Approximate values from a learned model

| Crystal | Symmetry | Functional | Free-carrier plasma frequency [eV] |
|---|---|---|---|
| Ru2MgY2 | P4/mbm | ML-r2SCAN | 2.70 |
| InPtHo | P-62m | ML-r2SCAN | 3.86 |